Estimates, from a fitted model

Mn0.5Zn0.5SiN2 (RT): ML-estimated bandgap = 3.84 eV

Table 1. Selected properties of Rb1.8K0.2PdBr6. ML-estimated band gap: 1.72 eV

The ML-estimated band gap of Sn0.9Pb0.1Se0.1S0.9 (room temperature) is 1.0 electronvolts.

Slide 4: AlHfCuS3.2O0.8 at a glance
ML-estimated band gap: 2.17 eV

MnS9 | ML-estimated band-gap energy | 2.44 electron-volts

> what's the room-temperature ML-estimated band gap energy of BaAg1.52Na0.48GeSe4?
1.56 eV

Panel (b): Tl6SeBr4, room-temperature ML-estimated band gap 2.53 electron volts.

Similarly, the ML-estimated band gap of TiAg2N2 is 2.6 electronvolts.